At the ML-r²SCAN, quasi-harmonic to first order level, CdAlPS (R3m) shows a direction-averaged linear expansion coefficient αL(300 K) computed with the r2SCAN functional of 5 ppm/°C. According to ML-r²SCAN, quasi-harmonic to first order, Mg8UO32S7 (Cmm2) has a direction-averaged linear expansion coefficient αL(300 K) computed with the r2SCAN functional of 13 ppm/°C. According to ML-r2SCAN, Be5Mg5Ge6 (Pmmm) has a mean linear CTE at 300 K of 16 ppm/°C. According to ML-r2SCAN, Th4GeSi3 (P21/m) has a mean linear CTE at 300 K of 9 ppm/°C. According to ML-r2SCAN, Nb2SiN (P63/mmc) has a mean linear CTE at 300 K of 7 ppm/°C. At the ML-r²SCAN, quasi-harmonic to first order level, LaScTeO6 (P-6c2) shows a direction-averaged linear expansion coefficient αL(300 K) computed with the r2SCAN functional of 5 ppm/°C. At the ML-r²SCAN, quasi-harmonic to first order level, CrBiBO5 (P-4m2) shows a direction-averaged linear expansion coefficient αL(300 K) computed with the r2SCAN functional of 6 ppm/°C. According to ML-r²SCAN, quasi-harmonic to first order, Co15Fe3Zr2Ge12C (P1) has a direction-averaged linear expansion coefficient αL(300 K) computed with the r2SCAN functional of 11 ppm/°C.